Machine-learning estimates, not calculations

Within ML-predicted r2SCAN+rVV10, Au(100) (Fm-3m) grown on Si(100) (Fd-3m) (remark: this method failed a lab check: work of separation) is found to have an interfacial work of separation of 2.5 J m⁻².
Within ML-predicted r2SCAN+rVV10, KI(100) (Fm-3m) grown on RbLuO2(10-14) (R-3m) is found to have an interfacial work of separation of 0.3 J m⁻².
the interface between Ti(0001) and Sr-terminated SrMoO3(001) (cubic perovskite type) was studied in ML-predicted r2SCAN+rVV10 (remark: this method has passed no lab check, and failed one on pairs that react), where its interfacial work of separation equals 1.92 J m⁻².
the interface between V(110) and LaInO3(001) (orthorhombic perovskite type) was studied in ML-predicted r2SCAN+rVV10 (remark: this method failed a lab check: a work of adhesion's change between two substrates), where its interfacial work of separation equals 3.95 J m⁻².
Within ML-predicted r2SCAN+rVV10, Pd7Se4(010) (P2_12_12) grown on NiGe(001) (Pnma) is found to have an interfacial work of separation of 2.54 J m⁻².
Within ML-predicted r2SCAN+rVV10, Pnma CsPbBr3(010) on Fdd2 Au2O3(110) is found to have an interfacial work of separation of 1.25 J m⁻².
TiAl(001) (P4/mmm) grown on Sr3As4(110) (Fdd2) was studied in ML-predicted r2SCAN+rVV10 (remark: this method failed a lab check: work of separation), where its interfacial work of separation equals 2.58 J m⁻².
Within ML-predicted r2SCAN+rVV10, TiRe(111) (Pm-3m) grown on Bi2Te3(0001) (R-3m) (remark: this method failed a lab check: work of separation) is found to have an interfacial work of separation of 2.63 J m⁻².